Approximate values: calculated results with some random noise added.

Method: approximate r²SCAN; property: segregation energy (from the interior of GaAs); structure: Cd substituting for Ga or In at the In0.5Ga0.5P/GaAs(001) interface (2D concentration of 0.78×10¹⁴ atoms per cm²); value: about -0.08 eV.
In approximate r²SCAN, the segregation energy (from the interior of In0.5Al0.5P) associated with Sc substituting for Al, Ga or In at the In0.5Al0.5P/In0.5Ga0.5P(001) interface (2D concentration of 1.55×10¹⁴ atoms per cm²) is 0.0 eV.
Property: segregation energy (from the interior of GaN); system: Sc in place of Al or Ga at the interface of Al0.25Ga0.75N on GaN(0001) (2.85×10¹⁴ per cm²); approximate HSE value: about -0.1 eV.
Result for a substitutional C impurity (Ge or Si site) at the Ge-on-Si(111) interface (2D concentration of 1.95×10¹⁴ atoms per cm²), approximate r²SCAN level, segregation energy (from the interior of Si): -0.07 eV.
Approximate r²SCAN segregation energy (from the interior of Si0.75Ge0.25) for substitutional Bi on Ge or Si sites at the Si0.75Ge0.25/Si(001) interface (2D concentration of 1.69×10¹⁴ atoms per cm²) (remark: the alloy is an ordered stand-in): about 0.01 eV.
The entry for interstitial Cu at the AlN/GaN(0001) interface (2D concentration of 2.85×10¹⁴ atoms per cm²) records the approximate HSE segregation energy (from the interior of AlN) as -0.48 eV.
The table lists the approximate r²SCAN segregation energy (from the interior of Ge) for interstitial Br at the Ge/Si(001) interface (2D concentration of 0.84×10¹⁴ atoms per cm²) as 0.0 eV.
[approximate HSE] The segregation energy (from the interior of GaAs) for interstitial F at the In0.5Ga0.5P/GaAs(001) interface (2D concentration of 1.56×10¹⁴ atoms per cm²) is about -0.29 eV.
Approximate HSE puts the segregation energy (from the interior of Si0.5Ge0.5) for Te in place of Ge or Si at the interface of Si0.5Ge0.5 on Si(110) (1.19×10¹⁴ per cm²) (remark: the alloy is an ordered stand-in) at about -0.1 eV.
If approximate HSE is used for interstitial F at the In0.25Ga0.75As/GaAs(001) interface (2D concentration of 1.56×10¹⁴ atoms per cm²), the resulting segregation energy (from the interior of In0.25Ga0.75As) is about -0.04 eV.
Checked the approximate r²SCAN segregation energy (from the interior of InP) for Sn in place of Ga or In at the interface of In0.5Ga0.5As on InP(001) (0.72×10¹⁴ per cm²) and got about -0.2 eV.
Approximate r²SCAN | Te in place of As at the interface of Al0.25Ga0.75As on GaAs(001) (0.78×10¹⁴ per cm²) | segregation energy (from the interior of Al0.25Ga0.75As) | -0.02 eV
Property: segregation energy (from the interior of GaAs); system: Se substituting for As at the Al0.5Ga0.5As/GaAs(001) heterointerface (2D concentration of 1.56×10¹⁴ atoms per cm²); approximate r²SCAN value: about 0.0 eV.
If you need the segregation energy (from the interior of Si) for interstitial Cl at the Ge/Si(110) interface (2D concentration of 1.59×10¹⁴ atoms per cm²) (remark: another sort of site lies lower), approximate r²SCAN gives -0.09 eV.
According to approximate HSE, the segregation energy (from the interior of GaSb) for Be substituting for Ga at the InAs/GaSb(001) heterointerface (2D concentration of 1.33×10¹⁴ atoms per cm²) equals about -0.03 eV.
Result for Be in place of Ge or Si at the interface of Si0.5Ge0.5 on Si(111) (0.65×10¹⁴ per cm²) (remark: the alloy is an ordered stand-in), approximate r²SCAN level, segregation energy (from the interior of Si0.5Ge0.5): 0.12 eV.
Within approximate r²SCAN, the segregation energy (from the interior of Si) for H as an interstitial at the interface of Si0.5Ge0.5 on Si(110) (0.6×10¹⁴ per cm²) (remark: the alloy is an ordered stand-in) comes to 0.0 eV.
If you need the segregation energy (from the interior of In0.5Ga0.5P) for B substituting for Al, Ga or In at the In0.5Al0.5P/In0.5Ga0.5P(001) interface (2D concentration of 1.55×10¹⁴ atoms per cm²), approximate HSE gives about 0.0 eV.
